The numbers that follow are not calculations or measurements: all are machine-learned estimates of what the specified method would give. Some random noise has been added.

[surrogate HSE06] The neutral-state binding energy for the nearest-neighbour configuration of a single F interstitial and interstitial Zr in Sc2O3 is 5.9 eV.
For the defect binding energy (pair and separate parts all uncharged, positive means bound) of an interstitial Co atom and Cl occupying one C site on neighbouring sites in 3C-SiC, surrogate HSE06 yields 1.3 eV.
For the pair stabilization energy (energy saved by combining two neutral defects into a neutral complex) of a defect pair in LaAlO3 (R-3c) with the B interstitial next to the Bi_Al substitutional defect, surrogate HSE06 yields about 1.6 eV.
Modelling the Cd-on-Mg substitution and a single Bi atom replacing O on neighbouring sites in rock-salt MgO with surrogate HSE06, one finds that the binding energy (neutral pair relative to its separate neutral parts, positive if bound) is 0.75 eV.
For the nearest-neighbour pair of Pt occupying one B site and interstitial Ti in BAs (F-43m), we find the surrogate HSE06 pair stabilization energy (energy saved by combining two neutral defects into a neutral complex) to be 1.25 eV.
Method: surrogate HSE06; property: pair dissociation energy (energy needed to split the neutral pair into isolated neutral defects); structure: As substituting for O with Ag at an interstitial site as its nearest neighbour in SrTiO3 (I4/mcm); value: 2.9 eV.
Surrogate HSE06 predicts the binding energy (separated minus paired, all defects neutral) for a pair of adjacent defects in ZrO2 comprising S on the O sublattice and the Zn_i defect to be 0.42 eV.
Next is ZnO (P63mc) with the N_i defect sitting right next to substitutional P on the O site, where surrogate HSE06 puts the pairing energy (isolated neutral defects minus neutral pair, positive if bound) at 2.4 eV.
For the association energy (energy released on pairing, with all species neutral) for interstitial Sc in the first coordination shell of Nb at an interstitial site in MgO, the surrogate HSE06 value is 4.2 eV.
For the pair binding strength (energy by which the neutral pair lies below its separate neutral constituents) of the nearest-neighbour configuration of Cl occupying one O site and an extra O atom between lattice sites in BeO (P63mc), surrogate HSE06 yields about 3.99 eV.
The surrogate HSE06 value of the binding energy for F occupying one S site adjacent to the Te_S substitutional defect in MoS2 (P63/mmc) (remark: all defects neutral) is -0.03 eV.
For the product of Ag at an interstitial site falling into a vacancy left by a missing Hf atom in monoclinic HfO2, surrogate HSE06 gives the binding energy (cost of moving the two defects far apart, all species neutral) as 7.7 eV.
The surrogate HSE06 data give the pair binding energy (neutral charge states, negative if unbound) for Al occupying one Si site immediately neighbouring a vacancy on the O sublattice in ZrSiO4 (I41/amd) as 3.6 eV.
